Machine-learning estimates, not calculations

{"compound": "zircon-type ZrSiO4", "system": "Y_Si–Ni_i", "method": "surrogate hybrid DFT (HSE06)", "remark": "shallow levels aren't counted", "transition level ε(0/-1) measured from the VBM [eV]": 4.04}